RbK2Cu3P2 (space group R-3m) / ML-r²SCAN / E<sub>CB2</sub> − E<sub>CB1</sub> 0.7 eV